Note: every value here is a machine-learned estimate of the named method's result; none was calculated or measured. Some random noise has been added.

Our ML-r2SCAN+rVV10 estimate of the relaxed film-substrate work of separation for Au(111)/fluorite-type SrF2(111) with 1.2e15 atoms/cm² of P between film and substrate (remark: this method failed a lab check: a work of adhesion's change between two substrates) is about 0.2 J/m².
The ML-HSE06 number for the pair binding energy (energy of the isolated neutral defects minus that of the neutral pair) of the 1NN complex of a single Cr interstitial with a single Al interstitial in silicon is 0.6 eV.
The ML-HSE06 data give the pair binding energy for the nearest-neighbour pair of H substituting for S and one Ag atom in place of a host W atom in monolayer WS2 (remark: all defects neutral) as 1.88 eV.
Here the binding energy (neutral pair relative to its separate neutral parts, positive if bound) for germanium with W substituting for Ge sitting right next to Li on the Ge sublattice is given by ML-HSE06 as 1.8 eV.
Next is the NbB2 (AlB2 type)/Si(110) heterointerface hosting a single Zr interstitial (remark: an idealized interface), where ML-r2SCAN puts the segregation energy per atom (most stable interface position minus a position inside the semiconductor) at -2.2 eV.
For the relaxed separation energy per unit area for the Ru(0001)/Nb2O5(111) (B-type pentoxide structure) boundary decorated with Zr at 1/2 monolayer coverage (remark: this method failed a lab check: a work of adhesion's change between two substrates), the ML-r2SCAN+rVV10 value is 3.66 J/m2.
What does ML-HSE06 give for the cluster binding energy (isolated neutral vacancy and dopants minus the neutral cluster) of a complex of one vacancy and three Ge on adjoining lattice sites in silicon? about 1.2 eV.
Q: What is the ML-HSE06 binding energy for the first-neighbour pair formed by one Pt atom in an interstitial position and the Mo_i defect in In0.5Ga0.5As, with In and Ga in alternate (001) planes (the real alloy is mostly random) (remark: all defects neutral)? A: 1.64 eV.
The defect-defect binding energy that ML-HSE06 assigns to substitutional Ga on the Ti site and the Bi_Ti substitutional defect on neighbouring sites in anatase TiO2 (remark: all defects neutral) is 3.0 eV.
Modelling B-ended TaB2(0001) (aluminium diboride structure) covered first with F at a coverage of 0.71 ML and then with Tl(0001) (remark: not checked against measurements) with ML-r2SCAN, one finds that the relaxed separation work is about 0.3 J/m².
[ML-HSE06] The binding energy (cost of moving the two defects far apart, all species neutral) for the 1NN complex of the La-on-Sn substitution with an empty Sn lattice site in SnO2 (P42/mnm) is -0.01 eV.
Within ML-r2SCAN, the interface segregation energy (lowest-energy interface site minus semiconductor bulk site) for substitutional P on the Si site at the junction of NbPt2 and Si(111) (remark: an idealized interface) comes to -1.23 eV.
Checked the ML-r2SCAN interface segregation energy (referenced to the dopant inside the semiconductor, negative if the best interface site attracts it) for an extra vanadium atom between lattice sites at an interface site in the Eu/SiGe(001) stack (remark: an idealized interface) and got -2.5 eV.
